Machine-learning estimates, not calculations

Crystal, Method, Remark, Result
P4/mmm CuAu(110) on R-3c Cr2O3(0001), ML-predicted r2SCAN+rVV10, this method failed a lab check: work of separation, ideal work of separation (W_sep) 1.51 J/m^2
La (111)/NbO (110), ML-predicted r2SCAN+rVV10, "this method has passed no lab check, and failed one on pairs that react", separation work 3 J/m^2